Output of a DFT surrogate for possibly hypothetical materials (not calculations)

orthorhombic cuprous sulfide in Cmcm by ML-r2SCAN -> electronic polarizability α_e 7.8 Å³ per formula unit
tetragonal BeNi(CN)4 in P42/mcm by ML-HSE06 -> electronic polarizability α_e 13.5 Å³ per formula unit
Li2S in Cmcm by ML-r2SCAN -> electronic polarizability α_e 5.66 Å³ per formula unit
SnGeO2 in R3m by ML-HSE06 -> electronic polarizability α_e 9.1 Å³ per formula unit
monoclinic SnAs3Pb2O12F3 in C2/c by ML-r2SCAN -> electronic polarizability α_e 32.7 Å³ per formula unit
Ba2CoNpO6 in Fm-3m by ML-r²SCAN+U and HSE06 -> electronic polarizability α_e 19.3 Å³ per formula unit
monoclinic CaMg3C4N8 in Cc by ML-HSE06 -> electronic polarizability α_e 19.3 Å³ per formula unit
triclinic Gd2Mg2V3AsO14 in P-1 by ML-HSE06 -> electronic polarizability α_e 31.5 Å³ per formula unit
ZnPOS2 in C2/m by ML-HSE06 -> electronic polarizability α_e 14.1 Å³ per formula unit
monoclinic SrSc2F8 in C2/m by ML-HSE06 -> electronic polarizability α_e 10.2 Å³ per formula unit
monoclinic Y(TeO3)Cl in P21/c by ML-r²SCAN and r²SCAN+rVV10 -> electronic polarizability α_e 11.8 Å³ per formula unit
orthorhombic ZnCoLaO4 in Imma by ML-r2SCAN -> electronic polarizability α_e 11.7 Å³ per formula unit
cubic CuSc5S8 in F-43m by ML-HSE06 -> electronic polarizability α_e 44.6 Å³ per formula unit
cubic Na6CoCl8 in Fm-3m by ML-r²SCAN+U and HSE06 -> electronic polarizability α_e 26.9 Å³ per formula unit
MgZrTeO6 in P-31c by ML-HSE06 -> electronic polarizability α_e 11.9 Å³ per formula unit
monoclinic Sr2Sc2Nb2Fe2O13 in C2/m by ML-r2SCAN -> electronic polarizability α_e 36.4 Å³ per formula unit
CaIn2Se4 in R-3 by ML-r²SCAN and PBEsol+U -> electronic polarizability α_e 33.2 Å³ per formula unit
Zn3Zr2TiN6 in C2/m by ML-HSE06 -> electronic polarizability α_e 22.1 Å³ per formula unit
orthorhombic Ba3MnSe4 in Cmmm by ML-r²SCAN and r²SCAN+rVV10 -> electronic polarizability α_e 36.2 Å³ per formula unit
monoclinic AlBaSe2 in C2/m by ML-HSE06 -> electronic polarizability α_e 18.3 Å³ per formula unit
hexagonal Fr3Ga2Br9 in P63/mmc by ML-HSE06 -> electronic polarizability α_e 49.9 Å³ per formula unit
Sr2UCu3NiO10 in P21/c by ML-HSE06 -> electronic polarizability α_e 30.3 Å³ per formula unit
triclinic RbAgMnSi4O10 in P-1 by ML-HSE06 -> electronic polarizability α_e 19.5 Å³ per formula unit
Na2CrOF5 in Cmcm by ML-r²SCAN+U and HSE06 -> electronic polarizability α_e 8.0 Å³ per formula unit
BaCa2Ti15O33 in P-43n by ML-r2SCAN -> electronic polarizability α_e 68 Å³ per formula unit
NpSeF5 in Cc by ML-r2SCAN -> electronic polarizability α_e 11.3 Å³ per formula unit
Ba3Ca3Sn3W3O23 in P21/c by ML-r2SCAN -> electronic polarizability α_e 50.8 Å³ per formula unit
monoclinic Na6ScCr4SbO12 in C2/m by ML-HSE06 -> electronic polarizability α_e 29.7 Å³ per formula unit
orthorhombic MgZn3TeS3 in Pmn21 by ML-r²SCAN and r²SCAN+rVV10 -> electronic polarizability α_e 25.2 Å³ per formula unit
Ac2Ti3O9 in C2/m by ML-HSE06 -> electronic polarizability α_e 24.7 Å³ per formula unit
orthorhombic La2BiFeO7 in Imma by ML-HSE06 -> electronic polarizability α_e 21.2 Å³ per formula unit
orthorhombic silver(I) chromate in Cmcm by ML-HSE06 -> electronic polarizability α_e 13.3 Å³ per formula unit